Output of a DFT surrogate for real and hypothetical materials

* Cs₉TaP₃O₁₁F₇ in P1̄, triclinic: ML-HSE06 estimated E_gap 5.80 eV